Surrogate-model predictions

According to ML-estimated r2SCAN+rVV10, rhombohedral YOF(0001) with a hexagonal CuScO₂(10-10) overlayer has a work of separation of 0.94 J/m².
According to ML-estimated r2SCAN+rVV10, tetragonal CuGaTe₂(110) with a hexagonal Ti₃Al(10-10) overlayer (remark: this method failed a lab check: work of separation) has a work of separation of 2.42 J/m².
According to ML-estimated r2SCAN+rVV10, Pnma Cr3C(011) on Fm-3m Au(111) has a work of separation of 3.49 J/m².
According to ML-estimated r2SCAN+rVV10, cubic KBr(100) with a tetragonal MgTa₂O₆(100) overlayer has a work of separation of 0.46 J/m².
At the ML-estimated r2SCAN+rVV10 level, cubic CoSi(111) with a monoclinic TaTe₂(20-1) overlayer shows a work of separation of 1.94 J/m².
At the ML-estimated r2SCAN+rVV10 level, cubic PbSe(111) with an orthorhombic Zr₂Se(010) overlayer (remark: this method failed a lab check: work of separation) shows a work of separation of 1.61 J/m².
According to ML-estimated r2SCAN+rVV10, rhombohedral Sb(0001) with a cubic ScRh₃(111) overlayer has a work of separation of 2.17 J/m².
At the ML-estimated r2SCAN+rVV10 level, cubic TaIr₃(111) with a hexagonal V₂AlC(0001) overlayer shows a work of separation of 6.81 J/m².